# Values estimated by a neural network for real and hypothetical materials

At the ML-r²SCAN+rVV10 with HSE06 band edges level, Pd(111) on Al2O3(100) (β-gallia structure) shows an electron barrier of 3.27 eV.